amorphous Si54Ge33Zr13 oxide; ML-r2SCAN+rVV10 (remark: a learned potential made the glass); average number of nearest neighbors per cation 4.18
amorphous ZnZrSiInOx (Zn:Zr:Si:In = 66:22:10:2); ML-r2SCAN+rVV10 (remark: a learned potential made the glass); average number of nearest neighbors per cation 4.67
amorphous Li53Co47 oxide; ML-r2SCAN+rVV10 (remark: a learned potential made the glass); average number of nearest neighbors per cation 4.35
amorphous InNbPbOx (In:Nb:Pb = 57:25:18); ML-r2SCAN+rVV10 (remark: a learned potential made the glass); average number of nearest neighbors per cation 5.54